Properties predicted by machine learning (not calculations):

Calculations on a Co/Si(111) Schottky junction with ML-DFT (r2SCAN) yield an interface energy of 0.3 J/m².